ML-r2SCAN+U predicts that tetragonal K3CoO4 [I-42m, tetragonal] has an electron density-of-states effective mass of 11.1 m0.

ML-DFT-r2SCAN predicts that triclinic HfMg2Sc6Al6O22 [P-1, triclinic] has an electron density-of-states effective mass of 5.0 m0.

ML-r2SCAN+rVV10 gives ZrTiS6 [Pm] an electron density-of-states effective mass of 1.84 m0.

ML-DFT-r2SCAN gives triclinic Ba2CuMgSb2F14 [P-1, triclinic] an electron density-of-states effective mass of 17.3 m0.

ML-DFT-r2SCAN gives PdSiS [Pca21] an electron density-of-states effective mass of 0.49 m0.

ML-r2SCAN+U gives trigonal La2CrTaO7 [P3, trigonal] an electron density-of-states effective mass of 3.6 m0.

ML-r2SCAN+rVV10 gives monoclinic KSn2Se4 [Cm, monoclinic] an electron density-of-states effective mass of 0.90 m0.

ML-DFT-r2SCAN gives CdAu2F8 [I-4] an electron density-of-states effective mass of 7.1 m0.

ML-r2SCAN+U predicts that monoclinic Y2CoMoO6 [P2_1/c, monoclinic] has an electron density-of-states effective mass of 3.8 m0.

ML-r2SCAN+U gives orthorhombic Fe2NiP2PbO11 [I222, orthorhombic] an electron density-of-states effective mass of 7.2 m0.

ML-DFT-r2SCAN predicts that monoclinic NaHS3 [P2_1, monoclinic] has an electron density-of-states effective mass of 1.73 m0.

ML-DFT-r2SCAN gives monoclinic CsAsP2S7 [C2, monoclinic] an electron density-of-states effective mass of 2.8 m0.

ML-r2SCAN+rVV10 gives monoclinic K6ICl5 [C2/m, monoclinic] an electron density-of-states effective mass of 0.44 m0.

ML-r2SCAN+rVV10 gives KSr4Cd5Sb7 [R-3] an electron density-of-states effective mass of 0.46 m0.

ML-r2SCAN+rVV10 predicts that monoclinic Ra2MnTe3 [Cc, monoclinic] has an electron density-of-states effective mass of 0.71 m0.

ML-r2SCAN+U+rVV10 gives triclinic CdFeBrCl4 [P1, triclinic] an electron density-of-states effective mass of 18.4 m0.

ML-r2SCAN+rVV10 predicts that monoclinic Ra2TlAgAs2S8 [Cc, monoclinic] has an electron density-of-states effective mass of 1.85 m0.

ML-r2SCAN+rVV10 predicts that monoclinic Tl2(OH)N [P2_1/m, monoclinic] has an electron density-of-states effective mass of 0.44 m0.

ML-DFT-r2SCAN predicts that monoclinic RbCN3O6 [P2_1/c, monoclinic] has an electron density-of-states effective mass of 13.0 m0.

ML-r2SCAN+rVV10 gives triclinic chromium thiophosphate [P-1, triclinic] an electron density-of-states effective mass of 3.8 m0.

ML-DFT-r2SCAN predicts that rhombohedral Cs2RbCo3F12 [R-3m, rhombohedral] has an electron density-of-states effective mass of 16.6 m0.

ML-DFT-r2SCAN predicts that monoclinic LiYAs2O7 [C2, monoclinic] has an electron density-of-states effective mass of 0.53 m0.

ML-DFT-r2SCAN predicts that trigonal SrCa2Zr3F18 [P3c1, trigonal] has an electron density-of-states effective mass of 20.6 m0.

ML-r2SCAN+rVV10 gives CsSrRhCl6 [P-31c] an electron density-of-states effective mass of 16.7 m0.